| Compound | Space group | Case | Theory | Remark | Result |
|---|---|---|---|---|---|
| C12H9ClN2O4S | Cc, no. 9 | nitrogen vacancy | ML-r2SCAN with HSE06 band edges | further charges may be stable | (0/−) thermodynamic transition level above the valence band edge 2.59 eV |
| Al0.5625Ga0.4375As0.625P0.0625Sb0.3125/Hg0.125Mg0.875S0.125Se0.875 heterojunction, strained to Hg0.4375Cd0.5625S (110) | - | - | ML-HSE06 with spin–orbit coupling | this method failed a lab check | Ec(Hg0.125Mg0.875S0.125Se0.875) - Ec(Al0.5625Ga0.4375As0.625P0.0625Sb0.3125) -0.35 eV |
| rubidium thallium neptunium oxide (Rb2TlNp2O7) | I4/mmm, no. 139 | - | ML-r²SCAN | - | optical permittivity ε_opt 4.61 |
| R3m BaTiO3(11-20) on I-4 Cu2ZnSnS4(001), fit 2 | - | - | ML-r2SCAN+rVV10 with HSE06 band edges | - | Ev(BaTiO3) - Ev(Cu2ZnSnS4) -2.52 eV |
| PtSnBi3 intermetallic | C2/m, no. 12 | (3 1 -2) slab | an ML model of the study of adsorption in HSE06+D4 (starting from r2SCAN's structures) | - | OH adsorption energy (HSE06+D4) 0.14 eV |
| I-42d AgInSe2 (110)/Fm-3m LiCl (100) interface, lattice match 2 | - | - | ML-r2SCAN+rVV10 | this method failed a lab check | work of separation 0.17 J/m^2 |
| Fm-3m K2S(110) on F-43m ZnTe(110) | - | - | ML-r2SCAN+rVV10 with HSE06 band edges | - | Ev(K2S) - Ev(ZnTe) -1.60 eV |
| strontium terbium silver telluride (SrTbAgTe3) | Cmcm, no. 63 | diffusion of interstitial silver, ion charge: 1, path: the easiest | ML-r2SCAN+rVV10 on a learned potential's paths | - | migration energy ΔEm 0.63 eV |
| CuNbSe2 | Pbca | - | ML-r2SCAN+rVV10 | - | plasma frequency 0.87 eV |
| SrGa6Co3Ag5 | Immm | - | ML-r²SCAN | - | incompressibility 91 GPa |
| gadolinium hafnium nitride (GdHfN2) | I41/amd, no. 141 | neutral nitrogen vacancy, N-rich | ML-r²SCAN | - | formation energy 4.20 eV |
| amorphous Ta0.51Si0.26La0.23O2.14 | - | - | ML-HSE06 | a learned potential made the glass | estimated Eg (with band tails) 5.03 eV |
| Ba2NiAgN | P4/mmm | - | ML-r²SCAN | - | estimated bandgap energy 0.00 eV |
| In0.5625Al0.4375P/GaAs0.375P0.5625Sb0.0625 on GaAs(001) | - | - | ML-HSE06 with spin–orbit coupling | this method failed a lab check | Ev(In0.5625Al0.4375P) - Ev(GaAs0.375P0.5625Sb0.0625) -0.62 eV |
| vanadium platinum telluride (VPtTe5) | Cmcm, no. 63 | - | ML-rev-vdW-DF2 | - | formation energy from the elements -0.26 eV atom⁻¹ |
| Na3IrH6 | Pnma | - | ML-r²SCAN | - | static dielectric constant κ 7.6 |
| amorphous Ga55Ge9S5Sn31 | - | - | ML-r2SCAN+rVV10 | a learned potential made the glass | mass density (ρ) 5.70 g cm⁻³ |
| amorphous Ga19Ge50Se31 | - | - | ML-r2SCAN+rVV10 | a learned potential made the glass | mass density (ρ) 5.04 g cm⁻³ |
| magnesium tantalum oxide (Mg4Ta2O9) | P-3c1, no. 165 | - | ML-r²SCAN | without LO-TO splitting | highest phonon wavenumber at q = 0 (without LO–TO splitting) 814 1/cm |
| amorphous Ge31S11Se5Te53 | - | - | ML-r2SCAN+rVV10 | a learned potential made the glass | elastic modulus 20.9 GPa |
| ordered Sn0.5Ge0.5S | P21/c, no. 14 | - | ML-HSE06 | - | estimated bandgap energy 1.59 eV |
| Pr2NCl3 | Pbcn, no. 60 | 300 K | ML-r²SCAN | - | monoisotopic lattice thermal conductivity 1.48 W m-1 K-1 |
| Ni3CoSe8 | Pmma | (001) surface | ML-RPBE | - | nitrogen adsorption energy calculated with the RPBE functional 2.04 eV |
| Pd3AgSn4 intermetallic | P-3m1, no. 164 | (0001) slab | ML-r²SCAN | - | γ_surf 0.87 J/m^2 |